Machine-learning estimates.

Within ML-r²SCAN, orthorhombic ZnIr$_3$RhC$_3$ (Pmmm) is found to have a minimum unscreened ħω_p over polarizations of 2.7 eV.
tetragonal Zn$_{14}$Zr$_3$Mg$_{10}$La$_6$Si$_3$ (P4/mmm) was studied in ML-r²SCAN, where its CIE L* equals 81.
Within ML-r²SCAN, hexagonal TlBiO$_2$ (P6$_3$/mmc) is found to have an amorphous limit of the lattice thermal conductivity of 0.42 W/mK.
Within ML-r2SCAN+rVV10, hexagonal MoC(11$\bar{2}$0) on a cubic GaN(110) substrate is found to have a shortest distance across the interface of 1.9 Å.
Rb4CuGe2O7 (P-1) was studied in ML-r²SCAN, where its universal elastic anisotropy index equals 2.0.
Within ML-r2SCAN+rVV10, monoclinic IrLiI$_4$ (C2/c) is found to have a cohesive energy per atom with spin-orbit coupling (SOC) of 2.7 eV atom⁻¹.
tetragonal Sn$_4$Pt$_3$PdY$_2$ (P$\bar{4}$m2) was studied in ML-r²SCAN, where its reflectivity at 633 nm equals 52 %.
Within ML-r²SCAN, PdAlNi (Imma) is found to have a reflectivity at 550 nm of 57 %.
SrCr2O4 (Fd-3m) was studied in ML-r2SCAN+U, where its volume magnetization μ$_{0M}$ equals 0.39 T.
Within ML-r²SCAN, orthorhombic SnIr$_2$Mg$_2$ (Immm) is found to have a modulus of elasticity in tension of 126 GPa.
Within ML-r²SCAN, monoclinic Ni$_7$Hf$_3$Ge$_4$ (C2/m) is found to have an Im ε$_{inter}$ at ħω = 0.5 eV of 65.
The (110) surface of Mn2PtGa (F-43m) was studied in ML-r²SCAN, where its average surface stress (f$_{xx}$ + f$_{yy}$)/2 (positive in tension) equals 2.3 N/m.
Within ML-r2SCAN + SOC, rhombohedral Al$_2$TlKF$_8$ (R$\bar{3}$) is found to have a SOC-induced conduction-band spin splitting of 0 meV.
Within ML-r²SCAN, rhombohedral InCu$_2$Ba (R$\bar{3}$m) is found to have a cohesive energy of 3.2 eV atom⁻¹.
Within ML-r2SCAN shifted to the HSE06 gap, triclinic Sb₂H₂PdPtO₁₀ (No. 2) is found to have a photon energy at which the direct absorption coefficient reaches 1 μm⁻¹ of 2.6 eV.
rhombohedral Na$_3$YF$_6$ (R3m) was studied in ML-r²SCAN, where its energy distance from the lowest conduction band to the next equals 2.0 eV.
Within ML-HSE, triclinic C$_8$H$_{18}$Cl$_2$N$_6$S$_4$Pt (P$\bar{1}$) is found to have an estimated direct band gap with SOC of 3.2 eV.
orthorhombic LaSr$_3$P$_3$ (Pnma) was studied in ML-r2SCAN + SOC, where its SOC-induced spin-splitting parameter α (conduction band) equals 0.000 eV Å.
rhombohedral Ni$_3$La (R$\bar{3}$m) was studied in ML-r²SCAN, where its average volume per atom equals 15 Å^3/atom.
Within ML-r²SCAN, Sc7NbO16 (P-1) is found to have a cohesive energy of 6.7 eV atom⁻¹.
Within ML-r²SCAN, tetragonal Pd$_3$CaO$_4$ (P$\bar{4}$) is found to have a reflectivity at the bottom of the spectral dip of 31 %.
Within ML-r²SCAN, orthorhombic PuClF$_2$ (Cmcm) is found to have a volume magnetization μ$_{0M}$ of 0.82 T.
Within ML-r²SCAN, YAu2Al2 (P4/nmm) is found to have a reflectivity at 650 nm of 59 %.
Within ML-HSE06+D3, trigonal Mg$_2$SeS (P3m1) is found to have an estimated minimum vertical gap between the valence and conduction bands of 4.0 eV.